About these data: all values are estimated by a machine-learned model of the named method and are neither calculated nor measured. Some random noise has been added.

Checked the ML-predicted r2SCAN interfacial work of separation for the Pd(001)/NbN(001) junction incorporating a sheet density of 9.3e14 hydrogen atoms per cm² (remark: not checked against measurements) and got 1.44 J/m².
Result for arsenic occupying one Si site at the junction of WSi₂ (MoSi2 type) and Si(100) (remark: an idealized interface), ML-predicted r2SCAN level, segregation energy (best interface site versus semiconductor bulk, negative values favour pile-up): about -0.83 eV.
In the ML-predicted HSE06 description of Bᵢ-Wᵢ in AlN, the E_b (neutral defects, positive if bound) is 1.4 eV.
The E<sub>bind</sub> (energy cost of separating the pair) for neutral pair from neutral constituents obtained with ML-predicted HSE06 for Bi on Zn's site next to interstitial Nb in wurtzite ZnO (P63mc) is 0.97 eV.
Within ML-predicted HSE06, the Eb (positive if bound) for neutral pair from neutral constituents for the Cd-As pair (Cd(Ge)–As(Si)) in zinc-blende Si0.5Ge0.5 (F-43m, ordered alloy phase) comes to 1.47 eV.
For the CuPd(110)/tetragonal zirconia-type HfO₂(101) stack with oxygen at 5.6 atoms per nm² between the layers (remark: not checked against measurements), we find the ML-predicted r2SCAN film-substrate work of separation (including relaxation, with the impurity remaining on the surface where it is more stable) to be about 0.98 J/m².
ML-predicted HSE06 trap binding energy (last interstitial only, all species neutral, positive if trapped) for the complex formed when an interstitial aluminum atom joins a single Al4V defect in silicon-I: 2.00 eV.
If ML-predicted HSE06 is used for a gold substitutional on lanthanum neighboring the copper interstitial (Au_La–Cu_i) in hexagonal lanthanum oxide, the resulting E_bind (energy cost of separating the pair) for neutral defects is 4.9 eV.
Density functional theory with ML-predicted HSE06 puts the binding energy of the complex (> 0 is attractive) for neutral defects for the vacancy-lanthanum pair (Va(N)–La(Si)) in beta-Si3N4 at 5.5 eV.
Here the binding energy (positive if they attract) (between neutral defects) for Al on La's site next to interstitial Co in hexagonal La2O3 (P-3m1) is given by ML-predicted HSE06 as 1.2 eV.
If you need the relaxed separation energy per unit area for YB₆(111) coated with K(110), with 5.5 atoms of sulfur per square nanometre at the boundary (remark: this method has passed no lab check, and failed one on pairs that react), ML-predicted r²SCAN+rVV10 gives 0.7 J/m².
Going by ML-predicted HSE06, the binding energy (positive if they attract) (between neutral defects) for the S-Br pair (S(P)–Br(P)) in 3C-gallium monophosphide should be about 0.6 eV.
